compound	method	remark	electron Schottky barrier [eV]
ReSi/AlGaN2 (0001) Schottky junction	ML-r2SCAN with HSE06 band edges	this method failed a lab check	1.15
Zr2Ni on AlP(001)	ML-r2SCAN with HSE06 band edges	this method failed a lab check	0.48